Learned estimates of DFT results (not first-principles results):

We ran ML-GGA-PBEsol on FeCoRh2C in I4/mmm and found that its compression modulus is 247 GPa.
We ran ML-r2SCAN+rVV10 on CsSc12Te15 in P-62m and found that its compression modulus is 29.0 GPa.
When Zn4LaFe3 in R-3m is calculated with ML-r²SCAN, the compression modulus is 89 GPa.
We ran ML-r2SCAN+rVV10 on Pd2Te3 in P-3m1 and found that its compression modulus is 74 GPa.
When ScRuPtZn in Pmmm is calculated with ML-r²SCAN, the compression modulus is 177 GPa.
We ran ML-r²SCAN on Sc4C2BiP in P-6m2 and found that its compression modulus is 105 GPa.
We ran ML-r²SCAN on Zr3NbN2 in Amm2 and found that its compression modulus is 195 GPa.
When KV3O7 in C2/m is calculated with ML-r2SCAN+U, the compression modulus is 67 GPa.
We ran ML-r²SCAN on VMnPtGa in F-43m and found that its compression modulus is 148 GPa.
We ran ML-r²SCAN on MgRhTeO6 in P-31c and found that its compression modulus is 138 GPa.
We ran ML-r²SCAN on Zr2Ir3Zn in P63/mmc and found that its compression modulus is 221 GPa.
We ran ML-r2SCAN+rVV10 on Na3SbO in Cmc21 and found that its compression modulus is 27.4 GPa.